Task: estimate the ML-r2SCAN+rVV10 result for 2L-FeO(OH) (remark: this method failed a lab check).
Answer: work of separation 0.912 J m⁻²

Task: estimate the ML-r²SCAN result for the BaY/amorphous Al2O3 interface, with 2 O/nm² at the interface (remark: a learned potential made the glass; this method failed a lab check).
Answer: effective workfunction Φ_eff 3.14 eV